Properties predicted by machine learning (not first-principles results)

Calculations on Cd3Pt4Zn [I4/mmm] with ML-DFT-r2SCAN yield a product of bulk resistivity and mean free path (ρ_0λ) along the optimal axis of 9.7 ×10⁻¹⁶ Ω m².
With ML-DFT-r2SCAN, we obtain for trigonal SiTbZn [P-3m1, no. 164] a product of bulk resistivity and mean free path (ρ_0λ) along the optimal axis of 17.2 ×10⁻¹⁶ Ω m².
Calculations on trigonal Cu2FeHf [P-3m1, no. 164] with ML-DFT-r2SCAN yield a product of bulk resistivity and mean free path (ρ_0λ) along the optimal axis of 12.9 ×10⁻¹⁶ Ω m².
With ML-DFT-r2SCAN, we obtain for tetragonal CaMnRh [P4/nmm, no. 129] a product of bulk resistivity and mean free path (ρ_0λ) along the optimal axis of 26.6 ×10⁻¹⁶ Ω m².
With ML-DFT-r2SCAN, we obtain for trigonal Co3V2YZr14 [P3, no. 143] a product of bulk resistivity and mean free path (ρ_0λ) along the optimal axis of 24.3 ×10⁻¹⁶ Ω m².
With ML-DFT-r2SCAN, we obtain for orthorhombic AgBiCdNd5 [Fmmm, no. 69] a product of bulk resistivity and mean free path (ρ_0λ) along the optimal axis of 24.0 ×10⁻¹⁶ Ω m².
With ML-DFT-r2SCAN, we obtain for tetragonal AlIn4Zr5 [P4/mmm, no. 123] a product of bulk resistivity and mean free path (ρ_0λ) along the optimal axis of 10.4 ×10⁻¹⁶ Ω m².
With ML-DFT-r2SCAN, we obtain for rhombohedral Co3CrTa2 [R-3m, no. 166] a product of bulk resistivity and mean free path (ρ_0λ) along the optimal axis of 13.7 ×10⁻¹⁶ Ω m².
Calculations on Ru3Fe5 [Cmmm] with ML-DFT-r2SCAN yield a product of bulk resistivity and mean free path (ρ_0λ) along the optimal axis of 11.6 ×10⁻¹⁶ Ω m².
Calculations on rhombohedral AlSnTe2 [R-3m, no. 166] with ML-DFT-r2SCAN yield a product of bulk resistivity and mean free path (ρ_0λ) along the optimal axis of 17.3 ×10⁻¹⁶ Ω m².
With ML-DFT-r2SCAN, we obtain for rhombohedral Au4InSc2Zn [R-3m, no. 166] a product of bulk resistivity and mean free path (ρ_0λ) along the optimal axis of 12.9 ×10⁻¹⁶ Ω m².
Calculations on Mg2Fe3Sb [R-3m] with ML-DFT-r2SCAN yield a product of bulk resistivity and mean free path (ρ_0λ) along the optimal axis of 19.4 ×10⁻¹⁶ Ω m².